Surrogate-model predictions

Compound & Space group & Case & Functional & Remark & Result \\
\hline
zinc-blende aluminum arsenide & F-43m & complex of substitutional Se on the As site and substitutional Ca on the Al site (Se_As–Ca_Al) & ML-estimated HSE06 & - & pairing energy for neutral defects (positive means attraction) 2.63 eV \\
MgO & Fm-3m & F on O's site next to Zr on Mg's site & ML-predicted HSE06 & shallow levels aren't counted & (2+/+) double donor level above the valence band 4.74 eV \\
rutile titania & - & complex of an O vacancy defect and substitutional Zr on the Ti site (Vac_O–Zr_Ti) & surrogate HSE06 & - & pairing energy for (Zr_Ti–Vac_O)^2+ from Zr_Ti^0 + Vac_O^2+ (positive means attraction) -0.15 eV \\
ceria (cerium(IV) oxide) & - & complex of interstitial Mn and substitutional Se on the O site (Mn_i–Se_O) & estimated HSE06 & shallow levels aren't counted & (+/0) donor level above the valence band 2.92 eV \\
low quartz (silicon dioxide) & - & complex of a Si vacancy defect and substitutional Sn on the Si site (Vac_Si–Sn_Si) & ML-HSE06 & shallow levels aren't counted & (2−/4−) transition level above the valence band 5.72 eV \\
monoclinic HfO2 & P21/c & K on Hf's site next to Si on Hf's site & ML-HSE06 & shallow levels aren't counted & (+/0) donor level above the valence band 0.98 eV \\
In2O3 & Ia-3 & Sb migration by the vacancy mechanism, bixbyite, on In's site, paired with a vacancy of In, charge -1 & ML-r2SCAN & - & migration barrier 2.91 eV \\
θ-aluminium oxide & - & Cr diffusing interstitially, singly positive & surrogate r2SCAN & - & migration barrier 0.43 eV \\